| compound | space group | case | functional | ionization potential [eV] |
|---|---|---|---|---|
| GdYO3 | R-3 | (01-12) surface | ML-DFT (r2SCAN) | 4.63 |
| AlMn3KO8 | P-1 | (1-10)-oriented surface | ML-DFT (r2SCAN) | 5.10 |
| TaTe2Br2 | P-1 | (100)-oriented surface | ML-r²SCAN+rVV10 | 5.28 |
| Cd3Se2Te | Cc | (010) surface | ML-r²SCAN+rVV10 | 5.80 |
| C28H26N4NiS4 | P-1 | (110)-oriented surface | ML-DFT (r2SCAN) | 4.72 |
| FeSbO4 | I4_1md | (107)-oriented surface | ML-r²SCAN+rVV10 | 7.17 |
| Pd5Au24CO48 | P2/m | (100)-oriented surface | ML-DFT (r2SCAN) | 6.53 |
| TlAg3P4O12·4H2O | Imm2 | (001)-oriented surface | ML-r²SCAN+rVV10 | 5.92 |